Q: What does ML-r²SCAN+rVV10 give for rhombohedral Sc$_{2}$Lu$_{2}$Rb$_{3}$Cl$_{15}$ (space group R$\bar{3}$c, no. 167)?
A: The hole effective mass m$_{h}$* is 5 m₀.

Q: What does an ML model of a dielectric-dependent hybrid + spin-orbit coupling give for a β-(Al$_{0.75}$In$_{0.25}$)$_{2}$O$_{3}$/β-Al$_{0.25}$In$_{0.5}$Ga$_{1.25}$O$_{3}$ heterostructure grown on β-Al$_{0.5}$In$_{0.25}$Ga$_{1.25}$O$_{3}$($\bar{2}$01) (remark: this method failed a lab check)?
A: The conduction-band edge of β-Al$_{0.25}$In$_{0.5}$Ga$_{1.25}$O$_{3}$ above that of β-Al$_{1.5}$In$_{0.5}$O$_{3}$ is -1.0 eV.

Task: estimate the ML-r²SCAN+rVV10 result for orthorhombic Pb$_{3}$Fe$_{3}$Ge$_{4}$(102) surface (space group Fmmm, no. 69).
Answer: surface energy γ 0.7 J/m2

Q: What does ML-r²SCAN give for the (001) surface of MgP2 (space group P43212) (from the bulk band edges)?
A: The VBM depth below vacuum is 4.8 eV.